Estimated by a model fitted to DFT

| crystal | theory | remark | work of separation [J/m²] |
|---|---|---|---|
| Ni(110)/CdGeAs2(101) | ML-estimated r2SCAN+rVV10 | this method failed a lab check: work of separation | 2.74 |